Read every value below as a machine-learned estimate of what the stated method would give, not as a calculation or measurement. Some random noise has been added.

Property: interstitial trapping energy (energy before capture minus energy after, neutral charge states throughout); system: a vacancy with two In on neighbouring lattice sites in Ge (Fd-3m) with an interstitial B atom attached; ML-predicted HSE06 value: about 4.06 eV.
Based on ML-predicted HSE06, the interstitial trapping energy (energy before capture minus energy after, neutral charge states throughout) for an interstitial Ti atom held at a single BV defect in Si (Fd-3m) is estimated at 3.94 eV.
When one Mn atom in an interstitial position added to a vacancy whose nearest neighbours include three Mg in Si (remark: all defects neutral) is treated with ML-predicted HSE06, the stepwise interstitial binding energy is about 2.3 eV.
Density functional theory with ML-predicted HSE06 puts the binding energy of the added interstitial for a dopant-vacancy complex of composition C2V in germanium after capturing interstitial Mo (remark: all defects neutral) at 5.0 eV.
In the case of interstitial O held at a dopant-vacancy complex of composition TeV in silicon (remark: all defects neutral), the binding energy of the added interstitial from ML-predicted HSE06 is 2.7 eV.
Here the pair binding energy for substitutional Ag on the Ge site and In occupying one Si site in adjacent positions in the SiGe lattice (remark: all defects neutral) is given by ML-predicted HSE06 as 0.80 eV.
Turning to Cu substituting for Ge and a single Al interstitial in adjacent positions in the SiGe, ordered as zinc blende (the real alloy is random) lattice, the ML-predicted HSE06 binding energy (separated minus paired, all defects neutral) amounts to 3.4 eV.
The neutral-interstitial binding energy for the W interstitial bound to a complex of one vacancy and one Ga on adjoining lattice sites in silicon, according to ML-predicted HSE06, is 2.7 eV.
For a single B atom replacing Ge and C substituting for Si on neighbouring sites in SiGe, ordered as zinc blende (the real alloy is random), we find the ML-predicted HSE06 pair binding strength (energy by which the neutral pair lies below its separate neutral constituents) to be -0.6 eV.
ML-predicted HSE06 | one W atom in an interstitial position with Co at a site normally held by Si as its nearest neighbour in Si | complex binding energy (sum of the two neutral formation energies minus that of the neutral pair) | 2.34 eV
